Estimates from a network trained on simulations for materials that may not exist (not first-principles results):

ML-HSE06 with spin–orbit coupling predicts that MgSe0.25Te0.75/CdTe on Zn0.1875Mg0.8125Se0.25Te0.75(001) (remark: this method failed a lab check) has a hole barrier from MgSe0.25Te0.75 into CdTe of -0.88 eV.
ML-HSE06 with spin–orbit coupling gives Al0.8125In0.1875N/Ga0.8125Al0.1875N, pseudomorphic on GaN(0001) (remark: this method failed a lab check) a hole barrier from In0.1875Al0.8125N into Al0.1875Ga0.8125N of -0.17 eV.